Neural-network predictions for possibly hypothetical materials (not first-principles results).

We ran ML-DFT-r2SCAN on HoGeF7 [P21/c] and found that its static dielectric constant κ is 6.34.

When MgGe4Te2 [R-3m] is calculated with ML-r2SCAN+rVV10, the plasma frequency is 1.04 eV.

We ran ML-DFT-r2SCAN on the (11-1) facet of actinium niobium oxide Ac5Nb2O12 [C2/m, No. 12] and found that its E_vac − E_VBM is 2.78 eV.

We ran ML-r2SCAN+rVV10 and PBEsol+U on the francium aluminum telluride FrAlTe2 [C2/c, No. 15] and found that its static dielectric constant κ is 8.5.

When the lithium nickel fluoride LiNiF6 [R-3, No. 148] is calculated with ML-DFT-r2SCAN, the G is 23.7 GPa.

We ran ML-DFT-r2SCAN on the (10-1) facet of americium titanium oxide Am2Ti4O11 [C2/c, No. 15] and found that its E_surf is 0.98 J/m².

We ran ML-r2SCAN and r2SCAN+rVV10 on ordered Y2Se1.5S1.5 [C2/c, No. 15] and found that its static dielectric constant κ is 14.8.

When amorphous antimony-tellurium-sulfur (11 at.% Sb, 14 at.% Te and 75 at.% S) is calculated with an ML model of a learned potential, the mass per unit volume is 3.28 g/cm^3.

We ran ML-r2SCAN+rVV10 with HSE06 band edges on the δ-Ni2Si(001)/perovskite yttrium scandate (110) interface (remark: this method failed a lab check) and found that its electron Schottky barrier is 2.72 eV.

When the manganese zinc fluoride MnZnF6 [R-3, No. 148] is calculated with ML-r2SCAN+U (remark: without LO-TO splitting), the top zone-centre optical mode is 649 cm-1.

We ran ML-DFT-r2SCAN on the (101) facet of yttrium titanium oxide Y2TiO5 [Pnma, No. 62] and found that its E_vac − E_VBM is 6.11 eV.

We ran ML-DFT-r2SCAN on a Pt3Zn/a-SiO2 stack (remark: a learned potential made the glass) and found that its work of separation with slabs frozen at the interface geometry is 0.43 J/m².

We ran ML-DFT-r2SCAN on Sr4GeSe2 [I-42d] and found that its effective mass of holes is 0.87 m₀.

We ran ML-DFT-HSE06 on the (001) surface of NaIO2F2 [Cmcm] (from the bulk band edges) and found that its E_vac − E_VBM is 8.39 eV.

When the (100) intermetallic Ag4ZnSn2 surface [P4/mmm, No. 123] is calculated with ML-DFT-r2SCAN, the E_surf is 0.62 J/m².

When cubic sodium bromide (100) on top of cubic rubidium hexachloroplatinate (100) is calculated with ML-r2SCAN+rVV10 with HSE06 band edges, the valence band discontinuity ΔE_v (positive if higher in NaBr) is -0.07 eV.